Estimates for ideal, clean interfaces

ML-r²SCAN+rVV10 gives the Ta₂AlC(0001) [P6₃/mmc]/V₃B₂(110) [P4/mbm] interface a separation work of 5.9 J m⁻².
ML-r²SCAN+rVV10 predicts that the W₂C(010) [Pbcn]/Ni(111) [Fm3̄m] interface has a separation work of 4.63 J m⁻².
ML-r²SCAN+rVV10 gives the Mg(0001) [P6₃/mmc]/YZn(111) [Pm3̄m] interface a separation work of 1.82 J m⁻².
ML-r²SCAN+rVV10 gives Hf(0001) on NaF(001) (rock salt structure) (remark: this method failed a lab check: a work of adhesion's change between two substrates) an ideal work of separation (W_sep) of 0.57 J m⁻².
ML-r²SCAN+rVV10 gives the Mo₃Te₄(112̄0) [R3̄]/MoP₂(111) [Cmc2₁] interface a separation work of 0.86 J m⁻².
ML-r²SCAN+rVV10 gives the AlInP₂(100) [P4̄m2] [zincblende (110)]/Ag₅SbS₄(010) [Cmc2₁] interface a separation work of 0.9 J m⁻².
ML-r²SCAN+rVV10 gives the SiO₂(101̄0) [P3₂21]/LuVO₄(110) [I4₁/amd] interface a separation work of 2.05 J m⁻².
ML-r²SCAN+rVV10 gives Fm-3m LaS(100) on I4/m Hf5Te4(110) a separation work of 0.89 J m⁻².